Estimated by a model fitted to DFT

| compound | space group | case | functional | remark | result |
|---|---|---|---|---|---|
| hexagonal boron nitride | - | W_{B}–C_{N} pair | ML-predicted HSE | - | complex binding energy for C_{N}⁰ + W_{B}⁺ ⇌ (C_{N}-W_{B})⁺ (positive means attraction) 2.71 eV |
| α-Al2O3 | R-3c | interstitial Al next to interstitial Ni | estimated HSE | shallow levels aren't counted | (3+/2+) thermodynamic transition level above the valence band edge 5.56 eV |
| wurtzite aluminium nitride | - | Mo_{Al}–C_{N} pair | ML-HSE | - | complex binding energy for neutral pair from neutral constituents (positive means attraction) 3.17 eV |
| diamond cubic elemental silicon | #227 | vanadium interstitial defect next to a chlorine interstitial defect | ML-predicted HSE | shallow levels aren't counted | (+/0) thermodynamic transition level above the valence band edge 0.73 eV |
| α-germanium | - | N_{i}–Sn_{Ge} pair | ML-predicted HSE | - | complex binding energy for Sn_{Ge}⁰ + N_{i}⁻ ⇌ (Sn_{Ge}-N_{i})⁻ (positive means attraction) 0.08 eV |
| 4H-carborundum | - | F_{i}–Ba_{C} pair | surrogate HSE | - | complex binding energy for EF at the VBM (positive means attraction) 1.42 eV |
| monoclinic ordered Hf0.5Zr0.5O2 | #7 | Cr_{i}–Li_{Hf} pair, an ordered alloy | surrogate HSE | shallow levels aren't counted | (-/2-) thermodynamic transition level above the valence band edge 3.66 eV |
| ZnTe | F-43m | Cd on Zn's site next to a vacancy of Te | surrogate HSE | - | complex binding energy for Cd_{Zn}⁰ + V_{Te}²⁺ ⇌ (Cd_{Zn}-V_{Te})²⁺ (positive means attraction) 0.24 eV |
| alpha-quartz silicon(IV) oxide | #154 | Si_{i}–P_{Si} pair | estimated HSE | - | complex binding energy for P_{Si}⁺ + Si_{i}⁰ ⇌ (P_{Si}-Si_{i})⁺ (positive means attraction) 2.12 eV |
| 3C-gallium monophosphide | - | Te_{P}–F_{P} pair | estimated HSE | - | complex binding energy for EF at the CBM (positive means attraction) 1.35 eV |
| rutile titanium(IV) oxide | #136 | Li_{Ti}–Hf_{Ti} pair | estimated HSE | shallow levels aren't counted | (0/-) thermodynamic transition level above the valence band edge 0.33 eV |
| zircon-type hafnium(IV) silicate | - | migration of the Te_{O}–V_{O} pair, q = +2 | ML-estimated r²SCAN | - | migration barrier 3.48 eV |
| tetragonal zirconium(IV) silicate | #141 | Cr_{i}–C_{Si} pair | ML-HSE | shallow levels aren't counted | (-/2-) thermodynamic transition level above the valence band edge 5.61 eV |
| bixbyite diindium trioxide | - | interstitial titanium diffusion, q = +2 | ML-r²SCAN | - | migration barrier 1.67 eV |
| zinc-blende gallium monoarsenide | #216 | Cl_{i}–C_{i} pair | ML-estimated HSE | shallow levels aren't counted | (0/-) thermodynamic transition level below the conduction band edge 0.44 eV |
| monoclinic zirconium(IV) oxide | #14 | Hf_{Zr}–Cd_{Zr} pair | ML-estimated HSE | shallow levels aren't counted | (0/2-) thermodynamic transition level above the valence band edge 1.16 eV |
| α-gallium mononitride | - | Be_{Ga}–As_{Ga} pair | estimated HSE | - | complex binding energy for neutral pair from neutral constituents (positive means attraction) 2.64 eV |
| B4 zinc monoxide | - | C_{O}–Be_{Zn} pair | estimated HSE | - | complex binding energy for Be_{Zn}⁰ + C_{O}⁺ ⇌ (Be_{Zn}-C_{O})⁺ (positive means attraction) 0.76 eV |
| monoclinic HfO2 | P21/c | Ag on Hf's site next to interstitial H | ML-estimated HSE | shallow levels aren't counted | (-/2-) thermodynamic transition level below the conduction band edge 3.93 eV |
| ceria (ceric oxide) | #225 | Te_{O}–Be_{Ce} pair | ML-estimated HSE | - | complex binding energy for EF at midgap (positive means attraction) 2.48 eV |
| zinc-blende GaSb | F-43m | Mo on Ga's site next to interstitial O | ML-HSE | - | complex binding energy for Mo_{Ga}⁻ + O_{i}⁰ ⇌ (Mo_{Ga}-O_{i})⁻ (positive means attraction) 0.21 eV |
| WSe2 | P63/mmc | Ta migration by the interstitial mechanism, bulk 2H, charge +2 | ML-r²SCAN | - | migration barrier 1.63 eV |
| zinc-blende Si0.5Ge0.5 | - | Zn_{Ge}–Sc_{Si} pair, an ordered alloy | estimated HSE | - | complex binding energy for Sc_{Si}⁻ + Zn_{Ge}²⁻ + 2 h⁺ ⇌ (Sc_{Si}-Zn_{Ge})⁻ (positive means attraction) 0.12 eV |
| TiN | Fm-3m | S migration by the vacancy mechanism, rock-salt, on Ti's site, paired with a vacancy of Ti | ML-r²SCAN | - | migration barrier 3.94 eV |